{"compound": "SnZn₁₅S₁₆", "space_group": "P3m1", "method": "ML-DFT (r2SCAN)", "formation energy [eV per atom]": -0.92}
{"compound": "BiAu₂As", "space_group": "R-3m", "method": "ML-DFT (r2SCAN)", "formation energy [eV per atom]": 0.08}
{"compound": "Tb3MgTl2Fe3O13", "space_group": "P21", "method": "ML-r²SCAN+U", "formation energy [eV per atom]": -2.38}
{"compound": "WTi3P4", "space_group": "P3m1", "method": "ML-DFT (r2SCAN)", "formation energy [eV per atom]": -1.08}